Surrogate-model predictions

crystal  method  remark  work of separation [J/m2]
indium monotelluride (100) (Fm-3m)/tetraindium tritelluride (010) (Pnnm)  ML-r2SCAN+rVV10  this method failed a lab check: work of separation  0.3
CuAu(101) on Al-ended V2AlC(0001) (211 MAX structure)  ML-r2SCAN+rVV10  this method has passed no lab check, and failed one on pairs that react  3.2
Fm-3m La(111) on I4/mcm Zr2Si(101)  ML-r2SCAN+rVV10  -  2.5
beryllium aluminate (100) (olivine structure) with a beryllium (0001) overlayer  ML-r2SCAN+rVV10  this method failed a lab check: a work of adhesion's change between two substrates  1.8
SiGe (110) (F-43m)/barium zinc fluoride (110) (Cmc21)  ML-r2SCAN+rVV10  -  1.4
iridium (111) (Fm-3m)/NdGa2 (10-11) (P6/mmm)  ML-r2SCAN+rVV10  -  3.9
Fm-3m Li2Te(111) on Fd-3m C(111)  ML-r2SCAN+rVV10  -  1
Pnma IrGe(101) on R-3m RbDyS2(0001)  ML-r2SCAN+rVV10  this method failed a lab check: work of separation  0.4
ErMg (111) (Pm-3m)/NdHg (111) (Pm-3m)  ML-r2SCAN+rVV10  -  2.5
ThNi2 (0001) (P6/mmm)/VIr3 (111) (Pm-3m)  ML-r2SCAN+rVV10  -  4.6
P63/mmc Os(0001) on P63/mmc Zr(10-10)  ML-r2SCAN+rVV10  -  5.2
trititanium aluminide (10-10) (P63/mmc)/carbon (111) (Fd-3m)  ML-r2SCAN+rVV10  this method failed a lab check: work of separation  6.3
I-42m Cu2CdSiTe4(110) on R-3m RbYS2(10-14)  ML-r2SCAN+rVV10  -  0.4
ZrPtGe (100) (Pnma)/holmium monosulfide (100) (Fm-3m)  ML-r2SCAN+rVV10  -  2.3
Fm-3m Ag(111) on Pmmn Ag3Sn(001)  ML-r2SCAN+rVV10  -  2
P4/mmm MnIr(110) on Fm-3m ZrO2(110)  ML-r2SCAN+rVV10  this method failed a lab check: work of separation  2
C2/c BiO2(100) on C2/c LaNbO4(010)  ML-r2SCAN+rVV10  -  0.4
cobalt aluminide (110) (Pm-3m)/strontium uranate (01-12) (R-3m)  ML-r2SCAN+rVV10  this method failed a lab check: work of separation  1.4
Cu2MgSiSe4 (010) (Pmn21)/samarium oxysulfide (0001) (P-3m1)  ML-r2SCAN+rVV10  -  0.6
titanium diantimonide (101) (I4/mcm)/magnesium bromide (0001) (P-3m1)  ML-r2SCAN+rVV10  this method failed a lab check: work of separation  0.2
Rb2HgO2 (001) (I4/mmm)/molybdenum diselenide (0001) (P63/mmc)  ML-r2SCAN+rVV10  -  0.3
TmMg (100) (Pm-3m)/ruthenium aluminide (110) (Pm-3m)  ML-r2SCAN+rVV10  -  3.4
Pd3B (010) (Pnma)/Mo5Ge3 (101) (I4/mcm)  ML-r2SCAN+rVV10  -  3.5
yttrium diboride (10-11) (P6/mmm)/barium stannate (110) (Pm-3m)  ML-r2SCAN+rVV10  this method failed a lab check: work of separation  3.3